Estimates, from a fitted model

For each compound: ML-estimated thermal conductivity λ [W m⁻¹ K⁻¹]; ML-estimated heat of formation [eV per atom]
Cs3VSe4 is 0.61 -1.22
LiY0.9Lu0.1F4 is 4.90 -4.06
KLu(WS4)2 is 1.68 -1.01
Na1.4Li0.6CoGeO4 is 2.38 -1.91
Cs3Bi2I6Br3 is 0.201 -1.12
Zn0.84Be0.16S [F-43m] is 6.0 -1.07
NaYMg2Cd2Te6 is 0.75 -0.96
HHoRe2O8 is 2.50 -2.13
Cu0.88Ag0.1InTe1.97S0.03 is 2.25 -0.33
Bi0.96As0.04SO4F is 1.22 -1.66
Tb2CrSeI7 is 0.63 -1.32
Tb2Gd2SnS8 is 0.91 -1.93
Y2CuB8O16 is 5.2 -2.84
sodium hafnate is 4.14 -2.91
Si3N3.339P0.371O0.22 is 22.5 -1.25
RbTl(SeO4)2 is 1.71 -1.02